ML-DFT (r2SCAN) gives the Al2O3/crystalline Ru3Zr interface (remark: a learned potential made the glass; this method failed a lab check) an effective work function of 4.26 eV. ML-r²SCAN+rVV10 predicts that amorphous Zr75Ti17Co8 oxide (remark: a learned potential made the glass) has a Young's modulus of 136 GPa. ML-r²SCAN+rVV10 predicts that C10H10Sn2NaO4AsS2 [P-1, no. 2] has an energy of formation of -0.38 eV per atom. ML-r²SCAN+rVV10 gives Cu3Au(111) on KBr(110) (rock salt structure) (remark: this method failed a lab check) a work of separation of 0.47 J/m². ML-DFT (r2SCAN) predicts that Mn5Rh4Pt [P2/c] has a shear modulus of 90 GPa. ML-r²SCAN+rVV10 predicts that hexagonal C(0001) on top of tetragonal InBi(001) (remark: this method failed a lab check) has a work of separation of 0.27 J/m². ML-DFT (r2SCAN) gives titanium bismuth tungsten oxide glass (Bi/(Ti+Bi+W) = 0.22, W/(Ti+Bi+W) = 0.1) (remark: a learned potential made the glass) a static dielectric constant of 30.0. an ML model of a dielectric-dependent hybrid with spin–orbit coupling gives the β-Al0.25In0.5Ga1.25O3–β-Al0.5In0.5GaO3 heterointerface on β-Ga2O3(001) (remark: this method failed a lab check) an electron barrier from the first layer into the second of 0.16 eV. ML-r²SCAN with HSE06 band edges gives fluorine at the oxygen position in Ba3V2O8 (barium orthovanadate) [R-3m, no. 166] (remark: further charges may be stable) a transition level above valence band (+1/0) of 3.76 eV. ML-DFT (r2SCAN) gives the (211) surface plane of Y2Cu2Bi [P4/mbm, no. 127] a surface energy of 1.00 J/m². ML-r²SCAN+rVV10, without spin-orbit coupling, averaged at 300 K, over all directions gives K2Rb3Na2Ag8V5O20 [Pm, no. 6] a mean hole mass of 1.94 mₑ. ML-DFT (r2SCAN) predicts that Ir2C5NH4SBr [Pc] has a bulk modulus of 32.8 GPa. ML-r²SCAN+rVV10 gives tetragonal FePt(100) on top of hexagonal TiB2(10-12) (remark: this method failed a lab check) a work of separation of 4.78 J/m². ML-r²SCAN+rVV10 with HSE06 band edges predicts that a film of tetragonal PdSe(100) on cubic MgAl2O4(110) has a valence offset (film less substrate) of 2.31 eV. ML-DFT (PBEsol) gives Sc6Mg6ReAu11Li12 [Pm] an estimated band gap of 0.00 eV. ML-r²SCAN with HSE06's shift predicts that (Zr0.62Hf0.38)O2 glass (remark: a learned potential made the glass; this method failed a lab check) has an estimated Tauc gap of 5.14 eV. ML-r²SCAN with HSE06 band edges gives tin at the phosphorus position in HgP2 [Pna21, no. 33] (in the growth regime where the defect forms most readily) (remark: further charges may be stable) a formation energy with Fermi level in mid gap of 0.87 eV. ML-DFT (r2SCAN) gives Sr2Au4InSn3 [P-4m2, no. 115] a bulk modulus of 69 GPa. ML-DFT (r2SCAN) gives the HfO2/Ag3Si interface (remark: a learned potential made the glass; this method failed a lab check) an effective work function of 4.00 eV. ML-DFT (r2SCAN) gives a neutral ruthenium vacancy in MnRu3Si6 [P-4c2, no. 116] (in the ruthenium-rich limit) a defect formation energy of 3.03 eV. ML-DFT (r2SCAN) predicts that the (100) surface plane of MgSiO3 (magnesium metasilicate) [P-1, no. 2] (from the bulk band edges) has an ionization potential of 7.70 eV. ML-DFT (r2SCAN) predicts that palladium in cobalt at 800 K has a free energy of segregation to grain boundaries of -0.31 eV. ML-RPBE gives the (011) surface plane of Mg2WO5 [P-1, no. 2] an adsorption energy of H by RPBE of 0.71 eV. ML-hybrid DFT (HSE06) gives the (001) surface plane of SrCoO2(O2) [P-1, no. 2] (from the bulk band edges) an ionization potential of 6.59 eV. ML-r²SCAN with HSE06 band edges gives hydrogen in an interstitial position in alpha-lithium hexafluoroaluminate (in the growth regime where the defect forms most readily) (remark: further charges may be stable) a formation energy with Fermi level in mid gap of 1.72 eV. ML-RPBE gives the (10-1) surface plane of Sn2Te2S [P21/m, no. 11] an adsorption energy of H by RPBE of 0.40 eV. ML-r²SCAN+rVV10 with HSE06 band edges gives a film of hexagonal InN(10-10) on cubic SrTe(100) a valence offset (film less substrate) of -0.49 eV. ML-DFT (r2SCAN) predicts that AlSiCN [I212121, no. 24] has an estimated band gap of 2.29 eV. ML-DFT (r2SCAN) predicts that Y4HfN5 [C2/m, no. 12] has a resistivity at 300 K of 19.6 μΩ cm. ML-DFT (r2SCAN) predicts that the HfSiO4/W3Ga interface (remark: a learned potential made the glass; this method failed a lab check) has an effective work function of 4.33 eV. ML-DFT (r2SCAN) predicts that silicon tantalum yttrium oxide glass (Ta/(Si+Ta+Y) = 0.33, Y/(Si+Ta+Y) = 0.24) (remark: a learned potential made the glass) has a formation energy of -3.13 eV/atom. ML-DFT (r2SCAN) gives TmTaC2 [R-3m, no. 166] a shear modulus of 181 GPa.